Estimates, from a fitted model

Room-temperature ML-estimated high-frequency dielectric constant of Sr3BaTa2O9: 4.2
Room-temperature ML-estimated high-frequency dielectric constant of BiNi$_{7}$O$_{12}$: 16
Room-temperature ML-estimated high-frequency dielectric constant of Na0.8K0.2F: 1.7